Machine-learning estimates, not calculations

[ML-estimated HSE06] HfO2, C on interstitial sites, q = +2, polar orthorhombic: migration barrier = 1.16 eV
[surrogate HSE06] θ-Al2O3, one Re atom in place of a host Al atom next to a single In atom replacing Al: reaction energy gain for In_Al(0) + Re_Al(+1) → In_Al–Re_Al(+1) = 0.04 eV
[ML-predicted HSE06] 3C-SiC (F-43m), Sb on C's site next to interstitial Na: binding energy (Fermi level at mid-gap) = -0.18 eV
[surrogate HSE06] α-quartz SiO2, Sn_Si-V_O complex (remark: shallow levels aren't counted): 0/-1 level relative to the VBM = 6.23 eV
[surrogate HSE06] wurtzite GaN, nearest-neighbor pair of the Ga vacancy and In in place of one Ga atom (remark: shallow levels aren't counted): position of the +1/0 level above the VBM = 0.69 eV